ML-HSE gives Siᵢ in Ba₂Si in #62 (remark: further charges may be stable) a (+/0) thermodynamic transition level above the valence band edge of 0.27 eV. ML-r²SCAN gives As₆TaTb₃Ti₂ in #71 a ΔHf of -1.24 eV per atom. ML-r2SCAN+rVV10 predicts that glassy Si₀.₇₂₂B₀.₂₇₈:H (3 at.% H, 2.637 g/cm3) (remark: a learned potential made the glass) has a formation energy per atom (E_form) of 0.31 eV per atom. ML-r2SCAN+rVV10 gives K8Zn2Co6Se9S3 in P21/m a me* of 9.5 m_e.